crystal	theory	remark	interface separation energy [J/m2]
tetragonal NbP(001)/orthorhombic BiNbO4(110) stack	ML-r2SCAN+rVV10	this method failed a lab check	2.9
P6/mmm TaB2(10-11) on P-3m1 MgBr2(0001)	ML-r2SCAN+rVV10	this method failed a lab check	0.3
monoclinic La2SiO5(010)/rhombohedral SmSI(0001) stack	ML-r2SCAN+rVV10	this method failed a lab check	0.3
hexagonal NiSb(10-10)/tetragonal CoPt(001) stack	ML-r2SCAN+rVV10	this method failed a lab check	2.7
cubic Co2FeAl(100)/tetragonal Sr3Ti2O7(001) stack	ML-r2SCAN+rVV10	this method failed a lab check	1.4
rhombohedral Ba2BiSbO6(01-12)/orthorhombic Al4CO4(010) stack	ML-r2SCAN+rVV10	this method failed a lab check	1.3
Pnma SrSnO3(001) on Fd-3m Ge(110)	ML-r2SCAN+rVV10	this method failed a lab check	1.7
orthorhombic Sb2S3(101)/cubic GaP(110) stack	ML-r2SCAN+rVV10	this method failed a lab check	0.5
cubic RhSi(111)/trigonal SrMg2As2(0001) stack	ML-r2SCAN+rVV10	this method failed a lab check	2.0
Fm-3m HfN(100) on P-4m2 AlInP2(100) [zincblende (110)]	ML-r2SCAN+rVV10	this method failed a lab check	1.6
cubic Au(111)/tetragonal CuBSe2(101) stack	ML-r2SCAN+rVV10	this method failed a lab check	1.2
Cmcm CsCuO(110) on P6/mmm LaZn5(10-10)	ML-r2SCAN+rVV10	this method failed a lab check	0.9
rhombohedral RbTbS2(10-14)/hexagonal MoSe2(0001) stack	ML-r2SCAN+rVV10	this method failed a lab check	0.3
I41/a BaAu2O4(112) on C2/m ZnV2O6(10-1)	ML-r2SCAN+rVV10	this method failed a lab check	1.4
Immm K2PtS2(011) on P-43m Cu3NbSe4(110)	ML-r2SCAN+rVV10	this method failed a lab check	0.7
hexagonal Ta5N6(10-10)/cubic BaTe(100) stack	ML-r2SCAN+rVV10	this method failed a lab check	1.5
trigonal AlPO4(10-10)/tetragonal BaSrTi2O6(100) [perovskite (110)] stack	ML-r2SCAN+rVV10	this method failed a lab check	1.4
monoclinic TiS3(001)/monoclinic NiWO4(010) stack	ML-r2SCAN+rVV10	this method failed a lab check	0.4
cubic BN(110)/cubic Li2O(111) stack	ML-r2SCAN+rVV10	this method failed a lab check	0.6
cubic GaAs(110)/cubic AcH2(110) stack	ML-r2SCAN+rVV10	this method failed a lab check	1.5
Pm-3m YAg(110) on P63/mmc MoS2(0001)	ML-r2SCAN+rVV10	this method failed a lab check	1.2
trigonal CaMg2N2(0001)/tetragonal Si3Ge(110) [diamond structure (100)] stack, fit 2	ML-r2SCAN+rVV10	this method failed a lab check	1.5
Fm-3m LiF(100) on Pmn21 Cu2MgSiSe4(110)	ML-r2SCAN+rVV10	this method failed a lab check	0.2
hexagonal Zr(0001)/monoclinic Ni3Sn4(20-1) stack	ML-r2SCAN+rVV10	this method failed a lab check	3.3
cubic TiPtSn(110)/orthorhombic YScO3(110) stack	ML-r2SCAN+rVV10	this method failed a lab check	2.0
cubic ZrC(100)/TiSi2(021) [Cmcm] stack	ML-r2SCAN+rVV10	this method failed a lab check	2.2
R-3m SrNiF6(11-20) on P4/nmm BiOBr(001)	ML-r2SCAN+rVV10	this method failed a lab check	0.2
tetragonal K2PtCl4(100)/orthorhombic YAlO3(100) stack	ML-r2SCAN+rVV10	this method failed a lab check	0.4
cubic ZnTe(110)/rhombohedral RbLuS2(0001) stack	ML-r2SCAN+rVV10	this method failed a lab check	0.2
rhombohedral PrAlO3(01-12)/tetragonal CsAgO(110) stack	ML-r2SCAN+rVV10	this method failed a lab check	1.1
Pm-3m VRh3(111) on R-3m YOF(0001)	ML-r2SCAN+rVV10	this method failed a lab check	0.7
Fm-3m CaS(100) on P42/mbc PdSe(001)	ML-r2SCAN+rVV10	this method failed a lab check	0.8